Estimated by a model fitted to DFT

Formula & Theory & Remark & Work of separation W$_{sep}$ [J m⁻²] \\
\hline
tetragonal Ta$_{2}$Se(001)/hcp Lu(10$\bar{1}$1) junction & ML-r2SCAN+rVV10 & - & 1.8 \\
orthorhombic Bi$_{2}$SiO$_{5}$(110)/rhombohedral LaAlO$_{3}$(01$\bar{1}$2) junction & ML-r2SCAN+rVV10 & - & 1.6 \\
fcc Pb(111)/tetragonal TiAlN$_{2}$(110) [rock salt (100)] junction & ML-r2SCAN+rVV10 & - & 0.8 \\
cubic ScSe(100)/orthorhombic Ag$_{3}$Sn(001) junction & ML-r2SCAN+rVV10 & - & 1 \\
RuAl(110) deposited on ZrSi(111) & ML-r2SCAN+rVV10 & this method has passed no lab check, and failed one on pairs that react & 3.6 \\
Cmcm ZrSi2(021) on Fm-3m Rh(110) & ML-r2SCAN+rVV10 & - & 4.8 \\
cubic ZrRu(100)/fcc Au(100) junction & ML-r2SCAN+rVV10 & - & 3.9 \\
C2/m Ni3Sn4(001) on P-3m1 La2O3(0001) & ML-r2SCAN+rVV10 & this method failed a lab check: work of separation & 0.8 \\
P4132 Nb3Al2C(110) on R-3m RbYS2(0001) & ML-r2SCAN+rVV10 & this method failed a lab check: work of separation & 0.4 \\
P63/mmc Tc(0001) on P-62m Pd2Si(10-10) & ML-r2SCAN+rVV10 & - & 3.9 \\
hexagonal MoC(10$\bar{1}$0)/cubic ScPd$_{3}$(111) junction & ML-r2SCAN+rVV10 & - & 3.9 \\
hexagonal La(0001)/bcc Nb(110) junction & ML-r2SCAN+rVV10 & - & 2.7 \\